Values estimated by a neural network for possibly hypothetical materials (not simulated directly).

With ML-r²SCAN+rVV10, we obtain for the (010) surface of monoclinic BeZn₂Te₃ (beryllium zinc telluride) (Cc) an ionization potential of 5.45 eV.
With ML-HSE06, we obtain for the (110) surface of monoclinic Be₃Al₂N₄ (beryllium aluminum nitride) (C2/c) (from the bulk band edges) an ionization potential of 6.12 eV.
Calculations on Hg0.125Cd0.6875Mg0.1875Te/MgTe on CdTe(001) with ML-HSE06 + SOC (remark: this method failed a lab check) yield a hole barrier from the first layer into the second of 0.61 eV.
Calculations on Ga₀.₅In₀.₅As/Cd₀.₈₁₂₅Hg₀.₁₈₇₅Se, pseudomorphic on Al₀.₃₁₂₅Ga₀.₆₈₇₅Sb(001) with ML-HSE06 + SOC (remark: this method failed a lab check) yield an electron barrier from the first layer into the second of 0.03 eV.
With ML-r²SCAN+rVV10, we obtain for orthorhombic FrTlS (francium thallium sulfide) (Pnma) a hole mass of 1.54 m_e.
With ML-HSE06, we obtain for Se15H10Cl2O (Fmm2) an estimated band gap of 2.75 eV.
With ML-r²SCAN+rVV10, we obtain for rhombohedral Ca3 S4 Sb2 Te2 (R3̄m) (remark: without LO-TO splitting) a highest zone-center phonon of 304 cm-1.
With ML-r²SCAN, we obtain for HfB2 on BP(110) an interface energy of 2.64 J/m².
Calculations on the (011̄2) trigonal Mg3 S2 Se1 surface (P3̄m1) with ML-r²SCAN yield a surface energy of 0.46 J/m2.
Calculations on monoclinic C₇H₆ClTaO₅ (P2₁) with ML-r²SCAN+rVV10 yield a hole mass of 6.1 m_e.
With ML-r²SCAN+rVV10 with HSE06 band edges, we obtain for the interface between Ta(110) and NaTaO₃(010) an electron barrier of 0.01 eV.
Calculations on a-Ge₄₇Sb₃₁Te₂₂ with ML-r²SCAN+rVV10 (remark: a learned potential made the glass) yield a density of 5.68 g/cm³.
Calculations on K4UO5 (I4/m) with ML-r²SCAN (remark: without LO-TO splitting) yield a highest zone-center phonon of 633 cm-1.
Calculations on monoclinic KGaSe₂ (potassium gallium selenide) (C2/c) with ML-r²SCAN yield an estimated band gap of 2.62 eV.
With ML-r²SCAN, we obtain for Cl in the Ag matrix (T = 600 K) a free energy of segregation to grain boundaries of -0.49 eV.
With ML-r²SCAN with HSE06 band edges, we obtain for V_Sb in triclinic Nb3 O16 Sb4 Ta1 (P1̄) (growth conditions giving the lowest defect formation energy) (remark: further charges may be stable) a formation energy with Fermi level in mid gap of 2.05 eV.
With ML-r²SCAN+rVV10, we obtain for monoclinic La₃N₂ (lanthanum nitride) (Pm) a formation energy of -1.29 eV/atom.
Calculations on the Ir(110)–1L-arsenene interface with ML-r²SCAN+rVV10 yield a unrelaxed work of separation of 3.41 J/m².
With ML-r²SCAN+rVV10, we obtain for monolayer WSi2N4 on AuIn2(111) a unrelaxed work of separation of 0.30 J/m².
With ML-r²SCAN, we obtain for Y3Ni on amorphous HfO2 (remark: a learned potential made the glass; this method failed a lab check) an effective work function of 3.30 eV.
With ML-r²SCAN+rVV10, we obtain for a-SiO₂-HfO₂-Al₂O₃ (molar ratio 51.1:37.8:11.1) (remark: a learned potential made the glass) a density of 4.76 g/cm³.
With an ML model of a dielectric-dependent hybrid + SOC, we obtain for NaSbO₃/Pb₀.₅Sr₀.₅TiO₃, pseudomorphic on KTaO₃(001) (remark: this method failed a lab check) a hole barrier from the first layer into the second of -1.59 eV.
With ML-r²SCAN+rVV10, we obtain for monoclinic Ba2 Cl1 H3 (C2/m) an electron effective mass of 0.74 m_e.
Calculations on a TiO₂(100) [P4₂/mnm]/HgCdO₂(111̄) [C2/m] stack with ML-r²SCAN+rVV10 with HSE06 band edges yield a valence offset (film less substrate) of -0.65 eV.